# Approximate values from a learned model

Crystal; Symmetry; System; Theory; Remark; Result
MoMg2C2; P63/mmc; (10-10) surface; ML-DFT (r2SCAN); -; vacuum work function 3.59 eV
PbHf0.25Sn0.75O3/BiLuO3 heterojunction (substrate: LaScO3(001)); -; -; an ML model of a dielectric-dependent hybrid+SOC; this method failed a lab check; barrier height for electrons going from PbHf0.25Sn0.75O3 to BiLuO3 0.73 eV
BiAl0.75Sc0.25O3/AgTa0.5Nb0.5O3 heterojunction (substrate: NdGaO3(001)); -; -; an ML model of a dielectric-dependent hybrid+SOC; this method failed a lab check; barrier height for holes going from BiAl0.75Sc0.25O3 to AgTa0.5Nb0.5O3 -0.11 eV
ThNiCu; P-3, #147; -; ML-DFT (r2SCAN); -; compression modulus 107 GPa
YF3(111) [Pnma] with a Ti3InN(100) [Pm-3m] overlayer; -; -; ML-r2SCAN+rVV10; this method failed a lab check; work of separation 1.16 J/m^2
C18Ga14AgNO2; P-1; -; ML-r2SCAN+rVV10; -; hole mass 1.38 m_e
PrNiGa; Pm, #6; -; ML-DFT (r2SCAN); -; compression modulus 81 GPa
I4/mmm Pt2Si(101) on P63/mmc BN(0001); -; -; ML-r2SCAN+rVV10 with HSE06 band edges; this method failed a lab check; barrier height Φ_Bn 3.14 eV
2L-TaSe2Br2; -; -; ML-r2SCAN+rVV10; this method failed a lab check; work of separation 0.231 J/m^2
Mg6Zn14In3Ga29; P4/mmm, #123; -; ML-r2SCAN, quasi-harmonic to first order; -; mean linear thermal expansion coefficient at 300 K from r2SCAN 21.6 ppm/K
NiPt2O6; P4_2/mnm, #136; neutral O vacancy, oxygen-rich environment; ML-DFT (r2SCAN); -; formation enthalpy 2.12 eV
a-ZrO2 with a crystalline W3BeN4 metal gate; -; -; ML-DFT (r2SCAN); a learned potential made the glass; W_sep (unrelaxed) 2.17 J/m^2
In0.6875Al0.3125P/Al0.0625Ga0.9375P0.875Sb0.125 on AlAs(001); -; -; ML-HSE06+SOC; this method failed a lab check; barrier height for electrons going from In0.6875Al0.3125P to Al0.0625Ga0.9375P0.875Sb0.125 -0.16 eV
NaGaCoNbO6; P2_1, #4; -; ML-r2SCAN+U; without LO-TO splitting; highest-frequency Γ mode without LO–TO splitting 833 cm⁻¹
Ba3Ge2; R-3; neutral Ge vacancy, Ge-rich; ML-DFT (r2SCAN); -; formation enthalpy 1.63 eV
silver diboride; R-3m, #166; interstitial B diffusion, path: the easiest; ML-r2SCAN on a learned potential's paths; -; activation barrier for hopping 0.67 eV
NiSi2/In2AsP(110) metal-semiconductor junction; -; -; ML-DFT (r2SCAN); -; interface energy E_int 0.96 J/m^2
a-Al2O3 with a crystalline NbFeN2 metal gate, with 4.5 O/nm² at the interface; -; -; ML-DFT (r2SCAN); a learned potential made the glass; W_sep (unrelaxed) 3.25 J/m^2
Mg4Be4TeSeO14; F-43m, #216; -; ML-r2SCAN+U; -; shear modulus 90 GPa
TiRhCuIn; F-43m, #216; -; ML-DFT (r2SCAN); -; bare plasma frequency ω_pl 3.56 eV
Mg3CoPt12; R-3m, #166; -; ML-DFT (r2SCAN); -; formation energy from the elements -0.47 eV/atom
Li4ZnSnGePtO9; C2; -; ML-DFT (r2SCAN); -; hole mass 2.80 m_e
Zr2Sb2S7; P6_3/m, #176; -; ML-r2SCAN+rVV10; -; hole mass 1.02 m_e
ZrMnP; Pnma, #62; neutral Zr vacancy, zirconium-rich environment; ML-DFT (r2SCAN); -; formation enthalpy 3.36 eV
Si3MoSe4S4; P-6m2; -; ML-r2SCAN+rVV10; -; hole mass 1.25 m_e
(015)-oriented Ti3C2N surface; Immm, #71; -; ML-DFT (r2SCAN); -; r2SCAN E_ad(OH) -0.35 eV
Hf2Co3Ga; P6_3/mmc, #194; -; ML-DFT (r2SCAN); -; bare plasma frequency ω_pl 2.36 eV
YV7O19; P-6c2, #188; -; ML-DFT (r2SCAN); -; compression modulus 39.6 GPa
Sr3Sc4Co3Si2Pt3; Cm, #8; -; ML-DFT (r2SCAN); -; bare plasma frequency ω_pl 1.93 eV
CdCN2(01-12) [R-3m] with a NiSi(011) [Pnma] overlayer; -; -; ML-r2SCAN+rVV10; this method failed a lab check; work of separation 1.37 J/m^2
Ca3BiPt2; P4/mmm, #123; -; ML-DFT (r2SCAN); -; compression modulus 58 GPa
lanthanum copper oxyselenide; P4/nmm, #129; N substitutional on Se; ML-r2SCAN with HSE06 band edges; further charges may be stable; (0/-) defect level above the top of the valence band 0.72 eV